These calculated values have been blurred a little, so none is exact.

Based on approximate r²SCAN, the segregation energy (from the interior of In0.5Al0.5As) for the Mg-for-Al or Mg-for-In substitution at the heterointerface of In0.5Al0.5As on (001)-oriented InP (1.43×10¹⁴/cm²) is estimated at -0.01 eV.
In approximate HSE06 + spin-orbit coupling, the shift of the electron barrier associated with S in a void of the film (site 3, with 2 Ti, 2 Ge and 2 Si as neighbours) at a contact of amorphous Ti0.50(Si,Ge)0.50 on Si0.5Ge0.5, sample 17 is about 0.0 eV.
The approximate r2SCAN+rVV10 with HSE06 band edges result for the hole barrier from the lower sheet into the upper of SnSe on PbI2 (remark: this method failed a lab check: barrier for holes) is -2.2 eV.
In the case of Mo0.5W0.5Se2 on WSe2 (remark: this method failed a lab check: barrier for holes), the hole barrier from the lower sheet into the upper from approximate r2SCAN+rVV10 with HSE06 band edges is about -0.27 eV.
For the P-4m2 InGaSb2(100) [zincblende (110)]/Pnma LaFeO3(100) interface, the valence offset (film less substrate) at the approximate r2SCAN+rVV10 with HSE06 band edges level of theory is 2.8 eV.
At the approximate r²SCAN level, the activation energy of diffusion for Mn migration by the vacancy mechanism in Rh (Fm-3m, fcc, on Rh's site, paired with a vacancy of Rh) is 3.75 eV.
If approximate HSE06 is used for a complex of fluorine replacing oxygen and magnesium replacing aluminum in rhombohedral LaAlO3 (R-3c), the resulting binding energy (positive if they attract) (between neutral defects) is about 5.46 eV.
Q: What is the approximate HSE06 top of the highest hop in which the guest moves for oxygen-vacancy-assisted migration of oxygen-site nitrogen in corundum Al2O3 (R-3c, charge state -1) (remark: At the highest saddle the closed shell isn't the lowest electronic state)? A: about 4.75 eV.
In the case of the copper interstitial at the interface between AlAs and the GaAs(001) substrate (1.56×10¹⁴/cm²), the segregation energy (from the interior of AlAs) from approximate r²SCAN is 0.0 eV.
In the approximate HSE06 description of Zr migration by the interstitial mechanism in SiGe (F-43m, ordered zinc-blende, charge +1, unpaired electrons: 3) (remark: If the spin changes on the way, to 1 unpaired electrons, the barrier in r2SCAN could be as low as 1.99 eV; If the spin changes on the way, to 1 unpaired electrons, the barrier in HSE06 could be as low as 2.05 eV), the migration barrier (in all three dimensions) is 2.66 eV.
System: the 2D heterostructure WTe2/Mo0.75W0.25Te2; functional: approximate r2SCAN+rVV10 with HSE06 band edges; electron barrier from the lower sheet into the upper: about -0.09 eV.
System: P6_3/mmc Ti3Al(10-10)/C2/m SrBi2O4(100) (remark: this method failed a lab check: a barrier's change between two metals on one substrate); functional: approximate r2SCAN+rVV10 with HSE06 band edges; electron barrier: about 0.62 eV.
Within approximate r²SCAN, the segregation energy per defect for a Σ11(332) grain boundary in Mo with substitutional O at the loose site comes to about -0.63 eV.
If you need the migration barrier (in all three dimensions) for gallium-vacancy-assisted migration of gallium-site calcium in GaP (charge state -4) (remark: The guest and the vacancy have formal charges of one sign, so they may repel, and be kept together only by the definition; The r2SCAN search in 216 sites also met a path whose top is at only about 1.9 eV), approximate HSE06 gives about 2.13 eV.
